Surrogate-model predictions

Formula & Functional & Work of interfacial separation [J/m^2] \\
\hline
SrRuO3(100)/HfB2(10-11) & ML-estimated r2SCAN+rVV10 & 2.8 \\